Calculated results with some random noise added

2H-MoS2 (P63/mmc), O on S's site next to O on S's site by approximate HSE06 -> binding energy of the complex for (O_S-O_S)⁰ from O_S⁰ + O_S⁰ (positive means attraction) 0.48 eV
m-ZrO2, (Al_Zr + Y_Zr) complex by approximate HSE06 -> binding energy of the complex for (Al_Zr-Y_Zr)²⁻ from Al_Zr¹⁻ + Y_Zr¹⁻ (positive means attraction) -0.17 eV
hexagonal GaN, (As_N + H_i) complex by approximate HSE06 -> binding energy of the complex for (As_N-H_i)¹⁻ from As_N⁰ + H_i¹⁻ (positive means attraction) 0.53 eV
zinc-blende InP (F-43m), Se on P's site next to a vacancy of In by approximate HSE06 (remark: Se_P–v_In can rearrange into a lower defect; v_In can rearrange into a lower defect) -> binding energy of the complex for (Se_P-v_In)¹⁻ from Se_P¹⁺ + v_In²⁻ (positive means attraction) 1.52 eV
ZrSiO4 (I41/amd), N on O's site next to P on Si's site by approximate HSE06 (remark: N_O–P_Si(+5) may not be converged; the host may rearrange around N_O–P_Si(+5); the host may rearrange around N_O(+4)) -> binding energy of the complex for (N_O-P_Si)⁵⁺ from N_O⁴⁺ + P_Si¹⁺ (positive means attraction) -1.74 eV
ZB GaAs, (N_As + Li_i) complex by approximate HSE06 -> binding energy of the complex for (N_As-Li_i)¹⁺ from N_As⁰ + Li_i¹⁺ (positive means attraction) 0.02 eV
2H-WSe2, (N_Se + v_Se) complex by approximate HSE06 -> binding energy of the complex for (N_Se-v_Se)⁰ from N_Se⁰ + v_Se⁰ (positive means attraction) 0.81 eV
Si-I, (Zn_Si + H_i) complex by approximate HSE06 -> binding energy of the complex for (Zn_Si-H_i)¹⁻ from Zn_Si²⁻ + H_i¹⁺ (positive means attraction) 2.07 eV
monoclinic InGaZnO4 (P2/m, #10), (Hf_In + v_Zn) complex, long-range-ordered alloy by approximate HSE06 (remark: the host may rearrange around Hf_In–v_Zn(+1); the host may rearrange around v_Zn(0)) -> binding energy of the complex for (Hf_In-v_Zn)¹⁺ from Hf_In¹⁺ + v_Zn⁰ (positive means attraction) 0.16 eV
alpha-Al2O3 (R-3c, #167), (Ge_Al + Ti_Al) complex by approximate HSE06 -> binding energy of the complex for (Ge_Al-Ti_Al)²⁺ from Ge_Al¹⁺ + Ti_Al¹⁺ (positive means attraction) -0.34 eV
h-BN (P6_3/mmc, #194), (Be_B + C_B) complex by approximate HSE06 -> binding energy of the complex for (Be_B-C_B)¹⁻ from Be_B¹⁻ + C_B⁰ (positive means attraction) 0.26 eV
monoclinic HfO2, (Al_Hf + Y_Hf) complex by approximate HSE06 -> binding energy of the complex for (Al_Hf-Y_Hf)²⁻ from Al_Hf¹⁻ + Y_Hf¹⁻ (positive means attraction) 0.36 eV
zircon-type HfSiO4, (Y_Hf + v_O) complex by approximate HSE06 -> binding energy of the complex for (Y_Hf-v_O)³⁻ from Y_Hf¹⁻ + v_O²⁻ (positive means attraction) -0.69 eV
cubic BAs (F-43m, #216), (H_i + H_i) complex by approximate HSE06 -> binding energy of the complex for Fermi energy at the conduction band edge (positive means attraction) 0.15 eV
beta-Ga2O3 (C2/m, #12), (Mg_Ga + N_O) complex by approximate HSE06 (remark: Mg_Ga–N_O(+1) is lower with its parts further apart; Mg_Ga–N_O(+1) has rearranged away from the named sites; the host may rearrange around Mg_Ga–N_O(+1)) -> binding energy of the complex for (Mg_Ga-N_O)¹⁺ from Mg_Ga¹⁻ + N_O²⁺ (positive means attraction) 1.33 eV
bixbyite In2O3 (Ia-3), Hf on In's site next to Zn on In's site by approximate HSE06 -> binding energy of the complex for (Hf_In-Zn_In)¹⁺ from Hf_In¹⁺ + Zn_In⁰ (positive means attraction) 0.32 eV
A-type La2O3, (Sr_La + H_i) complex by approximate HSE06 -> binding energy of the complex for neutral pair from neutral constituents (positive means attraction) 4.57 eV
zincblende AlAs, (Si_Al + H_i) complex by approximate HSE06 -> binding energy of the complex for (Si_Al-H_i)⁰ from Si_Al¹⁺ + H_i¹⁻ (positive means attraction) 0.12 eV
antiferrodistortive SrTiO3, (Mg_Ti + Mg_Ti) complex by approximate HSE06 (remark: sensitive to the host's soft mode; the perfect host can distort, which the reference lacks; the host may rearrange around Mg_Ti–Mg_Ti(0); the host may rearrange around Mg_Ti(0)) -> binding energy of the complex for (Mg_Ti-Mg_Ti)⁰ from Mg_Ti⁰ + Mg_Ti⁰ (positive means attraction) 0.03 eV
sphalerite ZnTe, (P_Te + P_Te) complex by approximate HSE06 -> binding energy of the complex for Fermi energy at the valence band edge (positive means attraction) 0.29 eV
4H-SiC (P63mc), Be on Si's site next to interstitial O by approximate HSE06 (remark: Be_Si–O_i can rearrange into a lower defect) -> binding energy of the complex for (Be_Si-O_i)²⁻ from Be_Si²⁻ + O_i⁰ (positive means attraction) 0.67 eV
C (Fd-3m), P on C's site next to Sn on C's site by approximate HSE06 -> binding energy of the complex for (P_C-Sn_C)¹⁺ from P_C¹⁺ + Sn_C⁰ (positive means attraction) -2.45 eV
wurtzite ZnO, (Cu_Zn + S_O) complex by approximate HSE06 (remark: Cu_Zn–S_O(+4) may not be converged; Cu_Zn–S_O can rearrange into a lower defect; the host may rearrange around S_O(+2)) -> binding energy of the complex for Fermi energy at the valence band edge (positive means attraction) 1.07 eV
α-quartz SiO2 (P3221), vacancy of O next to a vacancy of Si by approximate HSE06 (remark: v_O–v_Si(-2) may not be converged; the host may rearrange around v_Si(-2)) -> binding energy of the complex for (v_O-v_Si)²⁻ from v_O⁰ + v_Si²⁻ (positive means attraction) 5.27 eV
monoclinic ordered Hf0.5Zr0.5O2 (Pc, #7), (C_O + v_O) complex, long-range-ordered alloy by approximate HSE06 (remark: the host may rearrange around C_O–v_O(+8); C_O–v_O(+8) may not be converged; the host may rearrange around C_O(+6); C_O(+6) may not be converged) -> binding energy of the complex for (C_O-v_O)⁸⁺ from C_O⁶⁺ + v_O²⁺ (positive means attraction) -0.44 eV
cubic Cu2O (Pn-3m, #224), (Cl_O + Zn_Cu) complex by approximate HSE06 -> binding energy of the complex for neutral pair from neutral constituents (positive means attraction) 1.37 eV
zinc-blende CdTe (F-43m), Cl on Te's site next to a vacancy of Te by approximate HSE06 (remark: the host may rearrange around Cl_Te–v_Te(-1)) -> binding energy of the complex for (Cl_Te-v_Te)¹⁻ from Cl_Te¹⁺ + v_Te⁰ + 2 e⁻ (positive means attraction) -0.01 eV
rutile GeO2, (As_Ge + N_O) complex by approximate HSE06 (remark: As_Ge–N_O(+4) has rearranged away from the named sites; As_Ge–N_O(+4) may not be converged) -> binding energy of the complex for (As_Ge-N_O)⁴⁺ from As_Ge¹⁺ + N_O³⁺ (positive means attraction) 0.15 eV
sinoite (Si2N2O), (v_N + H_i) complex by approximate HSE06 (remark: v_N–H_i(0) can rearrange into a lower defect; v_N–H_i can rearrange into a lower defect; v_N can rearrange into a lower defect) -> binding energy of the complex for (v_N-H_i)⁰ from v_N¹⁻ + H_i¹⁺ (positive means attraction) 2.97 eV